Surrogate-model predictions

At the ML-estimated HSE level, Al on Hf's site next to K on Hf's site in monoclinic HfO2 (P21/c) (remark: shallow levels aren't counted) shows a (2-/-) level relative to the valence band maximum of 1.36 eV.
At the ML-HSE level, gallium-site germanium adjacent to an interstitial iron atom in monoclinic Ga2O3 (remark: shallow levels aren't counted) shows a (2+/3+) level relative to the valence band maximum of 1.73 eV.
According to ML-HSE, oxygen-site arsenic adjacent to scandium-site tungsten in bixbyite O3Sc2 (remark: shallow levels aren't counted) has a (2-/-) level relative to the valence band maximum of 5.28 eV.
At the ML-HSE level, Ge migration by the interstitial mechanism in LaAlO3 (R-3c) (rhombohedral, charge +4) shows a migration barrier of 1.93 eV.
At the surrogate HSE level, arsenic-site sulfur adjacent to gallium-site scandium in zinc-blende AsGa shows a binding energy Eb ((S_As-Sc_Ga)^• from S_As^• + Sc_Ga^×, energy cost of separating the pair) of 0.28 eV.
According to surrogate r²SCAN, barium diffusing interstitially in GaP (gallium phosphide) (No. 216) (zinc-blende, q=+2) has a migration barrier of 1.24 eV.
According to ML-predicted HSE, aluminum-site lithium adjacent to an interstitial lithium atom in α-Al2O3 has a binding energy Eb ((Li_Al-Li_i)′ from Li_Al′′ + Li_i^•, energy cost of separating the pair) of 1.53 eV.
According to surrogate HSE, an arsenic substitutional adjacent to an interstitial manganese atom in c-Si (remark: shallow levels aren't counted) has a (0/+) level relative to the valence band maximum of 0.86 eV.
At the ML-estimated HSE level, B on Sn's site next to interstitial H in rutile SnO2 (P42/mnm) shows a binding energy Eb (neutral defects, energy cost of separating the pair) of 3.31 eV.
According to ML-predicted HSE, indium-site phosphorus adjacent to an interstitial sodium atom in c-In2O3 has a binding energy Eb ((P_In-Na_i)^•• from P_In^• + Na_i^•, energy cost of separating the pair) of 0.08 eV.
At the surrogate HSE level, silicon-site iron adjacent to silicon-site germanium in alpha-quartz O2Si shows a binding energy Eb ((Fe_Si-Ge_Si)^• from Fe_Si^• + Ge_Si^×, energy cost of separating the pair) of 0.03 eV.
According to ML-predicted HSE, oxygen-site phosphorus adjacent to an interstitial chromium atom in rutile O2Ti (remark: shallow levels aren't counted) has a (3+/7+) level relative to the valence band maximum of 1.92 eV.
At the ML-predicted r²SCAN level, antimony diffusing interstitially in FOY (No. 166) (rhombohedral, q=+1) shows a migration barrier of 1.43 eV.
At the ML-r²SCAN level, carbon diffusing interstitially in Y3Al5O12 (yttrium aluminum oxide) (No. 230) (garnet, q=-2) shows a migration barrier of 1.33 eV.
According to estimated HSE, carbon-site silver adjacent to a silicon-on-carbon antisite in 4H-CSi (No. 186) (remark: shallow levels aren't counted) has a (2+/3+) level relative to the valence band maximum of 0.28 eV.
According to ML-estimated HSE, Al on Hf's site next to Y on Hf's site in HfSiO4 (I41/amd) has a binding energy Eb (neutral defects, energy cost of separating the pair) of 0.87 eV.
At the ML-predicted HSE level, tungsten-site lanthanum adjacent to a tungsten vacancy in 2H-Se2W (No. 194) shows a binding energy Eb (Fermi energy at mid-gap, energy cost of separating the pair) of 1.71 eV.
At the ML-predicted HSE level, F on O's site next to interstitial Mn in Si2N2O (Cmc21) shows a binding energy Eb (neutral defects, energy cost of separating the pair) of 2.59 eV.
At the ML-HSE level, zirconium-site magnesium adjacent to an interstitial lithium atom in monoclinic O2Zr (No. 14) shows a binding energy Eb ((Mg_Zr-Li_i)′ from Mg_Zr′′ + Li_i^•, energy cost of separating the pair) of 1.08 eV.
According to ML-estimated HSE, an interstitial beryllium atom adjacent to an interstitial beryllium atom in wurtzite GaN has a binding energy Eb ((Be_i-Be_i)^•••• from Be_i^•• + Be_i^••, energy cost of separating the pair) of -1.53 eV.
At the surrogate HSE level, a phosphorus substitutional adjacent to an interstitial hydrogen atom in cubic diamond (C) (remark: shallow levels aren't counted) shows a (+/2+) level relative to the valence band maximum of 0.53 eV.
According to ML-HSE, hafnium-site iron adjacent to an interstitial sodium atom in ordered Hf0.5Zr0.5O2 (No. 7) (ordered alloy phase) (remark: shallow levels aren't counted) has a (+/2+) level relative to the valence band maximum of 0.56 eV.
According to estimated HSE, argon diffusing interstitially in Cu2O (copper oxide) (No. 224) (cuprite, q=0) has a migration barrier of 0.38 eV.
According to ML-predicted HSE, P on Si's site next to Sb on Si's site in β-Si3N4 (P63/m) has a binding energy Eb (neutral defects, energy cost of separating the pair) of 2.98 eV.